ML estimates for possibly hypothetical materials

compound; symmetry; theory; estimated band gap [eV]
Ge2H3N5O2; P212121; ML-r2SCAN+rVV10; 4.2
intermetallic La2AgIn8; P4/mmm, no. 123; ML-r2SCAN meta-GGA; 0.0
ZrTiBiTe4 (zirconium titanium bismuth telluride); P2_1/c, no. 14; ML-r2SCAN+rVV10; 0.0
Cs7O3F; Cmcm, no. 63; ML-r2SCAN meta-GGA; 1.5